Estimates for ideal, clean interfaces

* cubic CoAl(100)/rhombohedral B13C2(0001) junction: ML-r2SCAN+rVV10 interface separation energy 5.15 J m-2
* orthorhombic Nb2C(011)/tetragonal Pd4Se(100) junction: ML-r2SCAN+rVV10 interface separation energy 4.16 J m-2
* orthorhombic LaBO3(100)/rhombohedral BiI3(01-12) junction: ML-r2SCAN+rVV10 interface separation energy 0.5 J m-2
* P6/mmm ZrB2(10-11) on Pm-3m TiRe(111): ML-r2SCAN+rVV10 interface separation energy 4.78 J m-2
* cubic Ti3AlC(110)/monoclinic Ga2O3(100) junction: ML-r2SCAN+rVV10 (remark: this method failed a lab check: work of separation) interface separation energy 2.57 J m-2
* hexagonal MoSe2(0001)/cubic NaCl(100) junction: ML-r2SCAN+rVV10 interface separation energy 0.26 J m-2
* rhombohedral Ga2O3(0001)/cubic ZnTe(111)B junction: ML-r2SCAN+rVV10 interface separation energy 0.81 J m-2
* Pd(001) on a ZrO2(100) (polar orthorhombic hafnia type) substrate: ML-r2SCAN+rVV10 (remark: this method failed a lab check: a work of adhesion's change between two substrates) work of interfacial separation per unit area 1.35 J m-2
* rhombohedral PdCoO2(0001)/TiSi2(010) [Cmcm] junction: ML-r2SCAN+rVV10 interface separation energy 5.28 J m-2
* tetragonal Pb2ZrTiO6(110) [perovskite (100)]/tetragonal SnF4(001) junction: ML-r2SCAN+rVV10 interface separation energy 0.75 J m-2
* Au(111) on a zircon-type YVO4(110) substrate: ML-r2SCAN+rVV10 (remark: this method failed a lab check: a work of adhesion's change between two substrates) work of interfacial separation per unit area 0.5 J m-2
* tetragonal BaNb7O9(001)/cubic CoSi(100) junction: ML-r2SCAN+rVV10 interface separation energy 1.96 J m-2
* P6/mmm YSi2(10-10) on P4/mmm FePt(100): ML-r2SCAN+rVV10 interface separation energy 4.1 J m-2
* orthorhombic PtGe(001)/orthorhombic NiSi(111) junction: ML-r2SCAN+rVV10 interface separation energy 2.88 J m-2
* hexagonal Zn(0001)/cubic SnTe(100) junction: ML-r2SCAN+rVV10 (remark: this method failed a lab check: work of separation) interface separation energy 0.65 J m-2
* orthorhombic Nb3B4(001)/cubic TbMg(110) junction: ML-r2SCAN+rVV10 interface separation energy 2.94 J m-2
* hexagonal Os(10-11)/orthorhombic BaCu2Se2(001) junction: ML-r2SCAN+rVV10 (remark: this method failed a lab check: work of separation) interface separation energy 3.06 J m-2
* tetragonal ZnAl2Se4(001)/cubic AgCl(100) junction: ML-r2SCAN+rVV10 interface separation energy 1.02 J m-2
* cubic MgCu2(111)/hexagonal Tb(10-11) junction: ML-r2SCAN+rVV10 interface separation energy 2.92 J m-2
* Cmcm VB(010) on P6/mmm VB2(10-12): ML-r2SCAN+rVV10 interface separation energy 6.22 J m-2
* Pm-3m AuZn(100) on P-6c2 BaTiSi3O9(0001): ML-r2SCAN+rVV10 (remark: this method failed a lab check: work of separation) interface separation energy 1.33 J m-2
* tetragonal V5Si3(101)/cubic Nb(110) junction: ML-r2SCAN+rVV10 interface separation energy 4.4 J m-2
* tetragonal TaO2(110)/tetragonal PaAs2(001) junction: ML-r2SCAN+rVV10 interface separation energy 1.17 J m-2
* orthorhombic Ag3PS4(100)/tetragonal HgCdTe2(001) [zincblende (100)] junction: ML-r2SCAN+rVV10 interface separation energy 0.54 J m-2
* cubic AlSb(111)A/cubic BN(111)B junction: ML-r2SCAN+rVV10 interface separation energy 1.71 J m-2
* tetragonal TiSb2(110)/hexagonal Os(10-10) junction: ML-r2SCAN+rVV10 interface separation energy 3.82 J m-2
* cubic YAg(110)/tetragonal Nb5Si3(110) junction: ML-r2SCAN+rVV10 interface separation energy 2.92 J m-2
* tetragonal ZrH2(101)/cubic Cu(100) junction: ML-r2SCAN+rVV10 interface separation energy 2.51 J m-2
* cubic Rh2P(100)/cubic ZnS(110) junction: ML-r2SCAN+rVV10 (remark: this method failed a lab check: work of separation) interface separation energy 2.03 J m-2
* R-3m Bi(01-12) on P-3m1 SrMg2Bi2(10-11): ML-r2SCAN+rVV10 (remark: this method failed a lab check: work of separation) interface separation energy 0.48 J m-2
* hexagonal Ti2AlN(10-10)/trigonal TiSe2(0001) junction: ML-r2SCAN+rVV10 interface separation energy 1.06 J m-2
* Au(111) on a wolframite-type MgWO4(−111) substrate: ML-r2SCAN+rVV10 (remark: this method failed a lab check: a work of adhesion's change between two substrates) work of interfacial separation per unit area 0.5 J m-2